Predictions of a model fitted to DFT for known or invented materials

[ML-r2SCAN+rVV10] 1L antimonene supported on V(110): unrelaxed work of separation = 1.89 J/m²
[ML-r2SCAN+rVV10] 1L ZrS3 supported on AuAl2(111): unrelaxed work of separation = 1.83 J/m²
[ML-r2SCAN+rVV10] 1L PtSe2 supported on VN(100): unrelaxed work of separation = 0.81 J/m²
[ML-r2SCAN+rVV10] 1L ZrSe2 supported on NbC(100): unrelaxed work of separation = 0.95 J/m²
[ML-r2SCAN+rVV10] monolayer HfS2 on In(001): unrelaxed work of separation = 0.45 J/m²
[ML-r2SCAN+rVV10] monolayer HfS2 on Sn(101): unrelaxed work of separation = 0.39 J/m²
[ML-r2SCAN+rVV10] 1L GaTe supported on Pb(100): unrelaxed work of separation = 0.28 J/m²
[ML-r2SCAN+rVV10] 1L PbI2 supported on Bi(01-12): unrelaxed work of separation = 0.22 J/m²